Surrogate-model predictions

formula  system  method  remark  (4+/5+) charge transition level above the VBM [eV]
ferroelectric orthorhombic hafnium dioxide  interstitial copper paired with interstitial copper  surrogate DFT-HSE06  shallow levels aren't counted  0.21